Compound & Space group & Functional & Estimated band gap [eV] \\
\hline
Si₂Se₃ & P1, No. 1 & ML-DD-r2SCANH with spin-orbit coupling & 3.39 \\
K2RbV3I6Cl12 & C2/m & ML-GW (G0W0 from r2SCAN) & 1.49 \\